These calculated values have been blurred a little, so none is exact

[approximate HSE06] wurtzite GaN, beryllium at a gallium site next to a beryllium atom occupying a gallium site (remark: the host may rearrange around Be_Ga–Be_Ga(+1)): Fermi-level-dependent binding energy at the valence band's top = 0.87 eV
[approximate HSE06] α-quartz SiO2, As on Si's site next to C on O's site (remark: As_Si–C_O(+1) can rearrange into a lower defect; As_Si–C_O can rearrange into a lower defect; the host may rearrange around As_Si–C_O(+2)): +2/+1 thermodynamic level (from VBM) = 1.25 eV
[approximate HSE06] polar orthorhombic HfO2, Sc_Hf-Sc_Hf pair (remark: the host may rearrange around Sc_Hf–Sc_Hf(+1); the host may rearrange around Sc_Hf(+1)): complex binding energy for total charge +1 = 1.23 eV
[approximate HSE06] alpha-Al2O3, Cl on O's site next to a vacancy of O (remark: the host may rearrange around Cl_O–v_O(-1); the host may rearrange around Cl_O(-1)): energy gain upon Cl_O(-1) + v_O(0) → Cl_O–v_O(-1) = 2.11 eV
[approximate HSE06] 4H-SiC, single O atom replacing C paired with a single Ge atom replacing Si at nearest-neighbour distance: binding energy, neutral complex from neutral partners = 0.3 eV